Estimated by a model fitted to DFT

| Crystal | Space group | System | Theory | Result |
|---|---|---|---|---|
| GaN (gallium(III) nitride) | - | vacancy–rhenium defect pair (V_N–Re_Ga) | ML-predicted HSE06 hybrid DFT | association energy (isolated defects minus complex) for E_F at the CBM 2.33 eV |
| α-aluminium oxide | - | selenium–magnesium defect pair (Se_O–Mg_Al) | surrogate HSE06 hybrid DFT | association energy (isolated defects minus complex) for (Mg_Al-Se_O)^{+2} formed from Mg_Al^{0} + Se_O^{+2} 1.8 eV |
| ZnO (zinc(II) oxide) | - | tin–gallium defect pair (Sn_Zn–Ga_Zn) | estimated HSE06 hybrid DFT | association energy (isolated defects minus complex) for neutral pair from neutral constituents -0.05 eV |
| MgO (magnesia) | - | indium–boron defect pair (In_Mg–B_Mg) | ML-predicted HSE06 hybrid DFT | association energy (isolated defects minus complex) for (B_Mg-In_Mg)^{-1} formed from B_Mg^{-1} + In_Mg^{0} 1.5 eV |
| HfSiO4 (hafnium orthosilicate) | I41/amd | silicon–aluminum defect pair (Si_Hf–Al_Hf) | ML-predicted HSE06 hybrid DFT | association energy (isolated defects minus complex) for (Al_Hf-Si_Hf)^{-2} formed from Al_Hf^{-1} + Si_Hf^{-1} 0.04 eV |
| β-gallia | - | yttrium–phosphorus defect pair (Y_Ga–P_O) | ML-predicted HSE06 hybrid DFT | association energy (isolated defects minus complex) for Fermi level at the host's own trapped hole's level -0.02 eV |
| InGaZnO4 (IGZO) | P2/m | nitrogen–manganese defect pair (N_O–Mn_Zn), modeled as an ordered alloy | surrogate HSE06 hybrid DFT | association energy (isolated defects minus complex) for E_F at the CBM -0.03 eV |
| sinoite (disilicon dinitride oxide) | - | cobalt–nitrogen defect pair (Co_i–N_Si) | estimated HSE06 hybrid DFT | association energy (isolated defects minus complex) for (N_Si-Co_i)^{-2} formed from N_Si^{-2} + Co_i^{0} 4.31 eV |
| HfZrO4 (HZO) | Pc | beryllium–yttrium defect pair (Be_i–Y_Zr), modeled as an ordered alloy | surrogate HSE06 hybrid DFT | association energy (isolated defects minus complex) for (Y_Zr-Be_i)^{-1} formed from Y_Zr^{-1} + Be_i^{0} 0.19 eV |
| monoclinic hafnium dioxide | P21/c | vacancy–barium defect pair (V_Hf–Ba_Hf) | surrogate HSE06 hybrid DFT | association energy (isolated defects minus complex) for (Ba_Hf-V_Hf)^{-4} formed from Ba_Hf^{-2} + V_Hf^{-2} 1.51 eV |
| hexagonal La2O3 | P-3m1 | As on O's site next to Na on La's site | surrogate HSE06 hybrid DFT | association energy (isolated defects minus complex) for (As_O-Na_La)^{-2} formed from As_O^{0} + Na_La^{-2} 0.57 eV |
| β-silicon nitride | - | antimony–manganese defect pair (Sb_Si–Mn_Si) | ML-estimated HSE06 hybrid DFT | association energy (isolated defects minus complex) for neutral pair from neutral constituents 2.91 eV |
| cubic diamond (carbon) | - | oxygen–indium defect pair (O_C–In_C) | estimated HSE06 hybrid DFT | association energy (isolated defects minus complex) for (In_C-O_C)^{-2} formed from In_C^{-1} + O_C^{-1} 3.55 eV |
| tetragonal strontium titanium oxide | I4/mcm | vacancy–iron defect pair (V_Sr–Fe_Ti) | ML-HSE06 hybrid DFT | association energy (isolated defects minus complex) for neutral pair from neutral constituents 0.38 eV |
| Ge (germanium) | - | silicon–lithium defect pair (Si_Ge–Li_Ge) | ML-estimated HSE06 hybrid DFT | association energy (isolated defects minus complex) for neutral pair from neutral constituents 0.12 eV |
| monoclinic zirconium oxide | - | selenium–phosphorus defect pair (Se_O–P_Zr) | ML-HSE06 hybrid DFT | association energy (isolated defects minus complex) for (P_Zr-Se_O)^{-1} formed from P_Zr^{-1} + Se_O^{0} 1.19 eV |
| AlN (aluminum nitride) | - | niobium–magnesium defect pair (Nb_Al–Mg_Al) | estimated HSE06 hybrid DFT | association energy (isolated defects minus complex) for (Mg_Al-Nb_Al)^{-1} formed from Mg_Al^{-1} + Nb_Al^{0} 0.11 eV |
| α-quartz silicon dioxide | P3221 | beryllium–magnesium defect pair (Be_i–Mg_Si) | ML-HSE06 hybrid DFT | association energy (isolated defects minus complex) for (Mg_Si-Be_i)^{-2} formed from Mg_Si^{-2} + Be_i^{0} 0.89 eV |
| wurtzite BeO | P63mc | Y on Be's site next to interstitial F | ML-HSE06 hybrid DFT | association energy (isolated defects minus complex) for (Y_Be-F_i)^{-4} formed from Y_Be^{-1} + F_i^{-3} 1.66 eV |
| alpha-quartz germanium oxide | P3121 | chlorine–manganese defect pair (Cl_i–Mn_Ge) | ML-predicted HSE06 hybrid DFT | association energy (isolated defects minus complex) for (Mn_Ge-Cl_i)^{0} formed from Mn_Ge^{0} + Cl_i^{0} 1.5 eV |
| zinc-blende InP | F-43m | As on In's site next to I on P's site | ML-estimated HSE06 hybrid DFT | association energy (isolated defects minus complex) for neutral pair from neutral constituents 0.95 eV |
| 4H-silicon carbide | - | vacancy–indium defect pair (V_C–In_Si) | ML-estimated HSE06 hybrid DFT | association energy (isolated defects minus complex) for neutral pair from neutral constituents 3.74 eV |
| c-boron nitride | - | copper–calcium defect pair (Cu_i–Ca_B) | ML-estimated HSE06 hybrid DFT | association energy (isolated defects minus complex) for neutral pair from neutral constituents 5.35 eV |
| cubic indium sesquioxide | - | iron–silicon defect pair (Fe_i–Si_In) | estimated HSE06 hybrid DFT | association energy (isolated defects minus complex) for Fermi level at the host's own trapped hole's level -0.53 eV |